Read every value below as a machine-learned estimate of what the stated method would give, not as a calculation or measurement. Some random noise has been added.

In ML-estimated DFT-HSE06, the binding energy (positive if they attract) (between neutral defects) associated with a defect pair of Ge-site Bi and Ge-site Cd in tetragonal GeO$_{2}$ is about 3.2 eV.
If you need the pairing energy (isolated neutral defects minus neutral pair, positive if bound) for a pair of adjacent defects in ML MoS$_2$ comprising an added sulfur atom on top of the layer and antimony at a site normally held by Mo, ML-estimated DFT-HSE06 gives 0.62 eV.
The ML-estimated DFT-HSE06 binding energy Eb (neutral defects, positive if bound) for Cl on O's site next to vanadium on Hf's site in HfSiO4 (I41/amd) is 1.8 eV.
At the ML-estimated DFT-HSE06 level, the binding energy (positive if they attract) (between neutral defects) for Sb on O's site next to interstitial B in β-Ga2O3 (C2/m) is 0.58 eV.
Evaluating the Eb (positive means attraction) for neutral defects for a Sb_In-As_In pair in zinc-blende indium phosphide (F-43m, cubic) with ML-estimated DFT-HSE06 gives 0.5 eV.
Question: For the (F_i–Mo_i) defect complex in zinc-blende GaAs, what is the binding energy (positive if they attract) (between neutral defects) in ML-estimated DFT-HSE06? Answer: about 1.4 eV.
If ML-estimated DFT-HSE06 is used for a nitrogen-on-oxygen substitution neighboring a molybdenum interstitial defect in rhombohedral LaAlO3, the resulting binding energy (positive if they attract) (between neutral defects) is 4.0 eV.
Within the ML-estimated DFT-HSE06 approximation, the E_bind (positive = bound) for neutral pair from neutral constituents for the complex formed by a substitutional antimony impurity at the zirconium site and a substitutional titanium impurity at the silicon site in zircon (ZrSiO4) takes the value 0.8 eV.
The ML-estimated DFT-HSE06 value of the binding energy (positive if they attract) (between neutral defects) for the iron–platinum complex (Feᵢ–Ptᵢ) in cubic SZn is 1.4 eV.
Evaluating the association energy (positive if bound) for neutral defects for interstitial Co next to interstitial Li in zinc-blende AlAs (F-43m) with ML-estimated DFT-HSE06 gives about 1.05 eV.
